formula & space group & system & method & remark & result \\
\hline
Ge1 Mg1 Na2 O12 Si4 & P2/c & (10-1) face & ML-DFT-r2SCAN & - & ionization energy 6.6 eV \\
CsBeSb & I4/mmm & - & ML-DFT-r2SCAN & - & formation energy -0.3 eV/atom \\
Mn1 Si18 W5 & P3m1 & - & ML-DFT (LDA) & - & formation energy -0.2 eV/atom \\
O8 Pb1 Sn3 & P3$_2$21 & - & ML-DFT-r2SCAN & - & mean electron effective mass 0.4 m_e \\
Am2 Co1 O14 Se2 Te2 & P-1 & - & ML-DFT-HSE06 & - & estimated band gap 3.0 eV \\
Na3 O1 S3 V1 & Pnma & neutral S monovacancy, under sulfur-rich conditions & ML-DFT-r2SCAN & - & formation energy 3.2 eV \\
Be1 P4 Si2 Zn1 & I-4 & - & ML-DD-RSH-CAM with spin-orbit coupling & - & estimated band gap 2.0 eV \\
Sc3Co & P212121 & (001) surface & ML-DFT-r2SCAN & - & surface energy 1.4 J/m2 \\
amorphous As$_{57}$Si$_{18}$S$_{17}$Se$_8$ & - & - & ML-r2SCAN+rVV10 & a learned potential made the glass & Young's modulus 24 GPa \\
monoclinic MoO$_2$ (10-1) deposited on CaGa$_2$As$_2$ (10-14) & - & - & ML-r2SCAN+rVV10 with HSE06 band edges & this method failed a lab check & electron barrier 1.0 eV \\
Bi2SeBr4 & I4/mmm & - & ML-HSEsol & without LO-TO splitting & highest zone-center phonon frequency 194 cm-1 \\
bilayer CuInAs2Se6 & - & - & ML-r2SCAN+rVV10 & this method failed a lab check & work of separation 0.29 J/m² \\
C2 Gd1 Lu1 O6 & C2/c & - & ML-r2SCAN+U & - & mean electron effective mass 13 m_e \\
MoN (10-10) deposited on YBO$_3$ (100) & - & - & ML-r2SCAN+rVV10 with HSE06 band edges & this method failed a lab check & electron barrier 2.9 eV \\
ScNbO$_4$ (scandium orthoniobate) & C2/m & (001) face, from the bulk band edges & ML-DFT-r2SCAN & - & ionization energy 7.3 eV \\
Ge1 O5 Sr3 & P4/ncc & - & ML-DFT-HSE06 & - & electronic permittivity 3.2 \\
Co4 Mo2 Te3 Zn3 & Cmcm & - & ML-DFT-r2SCAN & - & formation energy 0.0 eV/atom \\
Pb2Y7Bi6CdTe24 & R3m & (0001) surface & ML-RPBE & - & adsorption energy of COOH by RPBE 0.1 eV \\
Be2 O9 Rb2 Si3 & P2$_1$/c & - & ML-DFT-r2SCAN & without LO-TO splitting & highest zone-center phonon frequency 1158 cm-1 \\
amorphous Al$_2$O$_3$-GeO$_2$-SnO$_2$ (molar ratio 44.9:34.8:20.3) & - & - & ML-r2SCAN+rVV10 & a learned potential made the glass & formation energy -2.6 eV/atom \\
AlFeF6 & R-3 & (0001) surface, from the bulk band edges & ML-DFT-HSE06 & - & ionization energy 12.1 eV \\
Bi2 F15 P2 & P1 & - & ML-DFT-HSE06 & - & formation energy -2.6 eV/atom \\
Cs1 S4 & Pbcm & S-site C & ML-DFT-HSE06 & further charges may be stable & transition level above valence band (0/-1) 1.9 eV \\
NH4Ni(HTeO2)Br2 & C2/c & - & ML-DFT-HSE06 & - & electronic permittivity 3.7 \\